Estimates, from a fitted model

Columns: ML-estimated Debye temperature [kelvin]; ML-estimated polycrystalline bulk modulus [GPa]; ML-estimated thermal conductivity λ [W m⁻¹ K⁻¹]
LuMgGa4 [F-43m] 291, 71, 20
HfFe₄ 378, 156, 18
SrFeGe 260, 52, 3.0
Mn₂GaRh 362, 138, 8
AlCo3Sn 394, 159, 13
YAlAsO₀.₉₃F₀.₀₇ 341, 90, 4.1
Ni₂GeBi 229, 112, 18
SrNi₂ 250, 83, 19
NaMnSi₂PO₈ 522, 75, 2.0
Mo₅P₀.₃₉B₂.₆₁ 532, 297, 24
Cs7SiPt3Au3 108, 21.7, 0.53
Sr₂CuTe₀.₇₆W₀.₂₄O₆ 397, 130, 2.4
EuCo₂Si 281, 89, 15
C2Os 605, 379, 73
BeGa₂Te₄ 231, 40.0, 4.6
CrPdBr₅ 148, 14.5, 1.2
Ca41Rh8 220, 24.4, 29
SrY₃ 192, 27.8, 6.7
Pr0.5Er0.5Sc2 242, 48.4, 9
PrSnPd₂ 193, 98, 10
Ti₁.₇Fe₁.₃ 460, 163, 13
BaP₂Pt₂ 249, 89, 14
GeRh2Ta 256, 220, 7.6
Lu20Fe11 197, 67, 4.5
Hf₀.₆₉Nb₀.₃₁B₂ [P6/mmm] 737, 261, 90
GaGeTe₃ 181, 35.1, 1.0
CsSiNi₂ 188, 38.8, 17
MgTaS2 [P63/mmc] 385, 117, 6.5
Li2Rh3B 341, 153, 37
SrCo₁.₀₃Ni₀.₉₇As₂ 248, 65, 14
Eu₂Ru₃Si₅ 325, 113, 6.7
NiRh4Al12 [Im-3] 503, 144, 17